Machine-learning estimates, not calculations

Formula  Symmetry  System  Theory  Binding energy (positive if they attract) (Be_Hf(-2) + v_O(0) → Be_Hf–v_O(-2)) [eV]
monoclinic hafnium oxide  P2₁/c, No. 14  oxygen vacancy adjacent to a beryllium atom occupying a hafnium lattice site  ML-estimated HSE06 hybrid DFT  0.25